ScCo12Cu2Mo2Pd in R-3, #148 by ML-DFT (r2SCAN) => formation energy 0.0 eV/atom